compound	symmetry	method	result
MgSr2TeO6	No. 14	ML-r2SCAN meta-GGA	high-frequency dielectric constant ε∞ (r2SCAN) 3.46
In4O9	No. 148	ML-r2SCAN and r2SCAN+rVV10	ε_inf 4.19
V2Y2O7	No. 12	ML-HSE06, on the structure from r2SCAN+U	ε_inf 4.15
Mo2MgCaF12	No. 20	ML-HSE06 hybrid DFT	ε_inf 2.20
OsSr2N4	No. 11	ML-r2SCANh	ε_inf 4.52
AuGdLa2O6	No. 2	ML-r2SCAN meta-GGA	high-frequency dielectric constant ε∞ (r2SCAN) 4.95
Sn2SrS5	No. 56	ML-HSE06 hybrid DFT	ε_inf 5.88
ZnCaMg14O16	No. 123	ML-r2SCAN meta-GGA	ε_inf 3.13